Output of a DFT surrogate for possibly hypothetical materials:

* interface between Pt3Au and HfO2: ML-DFT (r2SCAN) (remark: a learned potential made the glass; this method failed a lab check) gate electrode EWF 5.1 eV
* MoRe on amorphous HfSiO4: ML-DFT (r2SCAN) (remark: a learned potential made the glass; this method failed a lab check) gate electrode EWF 4.2 eV
* interface between ZrIr and HfSiO4: ML-DFT (r2SCAN) (remark: a learned potential made the glass; this method failed a lab check) gate electrode EWF 4.0 eV
* Pb3Ir on amorphous HfO2 with 4.5 O/nm² between them: ML-DFT (r2SCAN) (remark: a learned potential made the glass; this method failed a lab check) gate electrode EWF 4.7 eV
* interface between crystalline CuIn and HfO2, with 7 O/nm² at the interface: ML-DFT (r2SCAN) (remark: a learned potential made the glass; this method failed a lab check) gate electrode EWF 5.1 eV
* Pb3Mo on amorphous Al2O3 with 7 O/nm² between them: ML-DFT (r2SCAN) (remark: a learned potential made the glass; this method failed a lab check) gate electrode EWF 4.8 eV
* interface between crystalline ZrIr and Al2O3: ML-DFT (r2SCAN) (remark: a learned potential made the glass; this method failed a lab check) gate electrode EWF 3.9 eV
* interface between crystalline NbTaC2 and Al2O3, with 2 O/nm² at the interface: ML-DFT (r2SCAN) (remark: a learned potential made the glass; this method failed a lab check) gate electrode EWF 5.1 eV
* interface between crystalline HfWC2 and SiO2: ML-DFT (r2SCAN) (remark: a learned potential made the glass; this method failed a lab check) gate electrode EWF 3.9 eV
* interface between crystalline V3CdN4 and HfO2, with 7 O/nm² at the interface: ML-DFT (r2SCAN) (remark: a learned potential made the glass; this method failed a lab check) gate electrode EWF 5.4 eV
* interface between Au3Hf and HfSiO4, with 2 O/nm² at the interface: ML-DFT (r2SCAN) (remark: a learned potential made the glass; this method failed a lab check) gate electrode EWF 4.6 eV
* interface between crystalline NbMoN2 and Al2O3: ML-DFT (r2SCAN) (remark: a learned potential made the glass; this method failed a lab check) gate electrode EWF 3.6 eV
* WN on amorphous HfSiO4: ML-DFT (r2SCAN) (remark: a learned potential made the glass; this method failed a lab check) gate electrode EWF 4.4 eV
* crystalline MoZrN2 on amorphous HfO2 with 2 O/nm² between them: ML-DFT (r2SCAN) (remark: a learned potential made the glass; this method failed a lab check) gate electrode EWF 4.3 eV
* interface between crystalline MoNi and HfO2, with 4.5 O/nm² at the interface: ML-DFT (r2SCAN) (remark: a learned potential made the glass; this method failed a lab check) gate electrode EWF 4.7 eV
* interface between Co3Nb and ZrO2: ML-DFT (r2SCAN) (remark: a learned potential made the glass; this method failed a lab check) gate electrode EWF 4.2 eV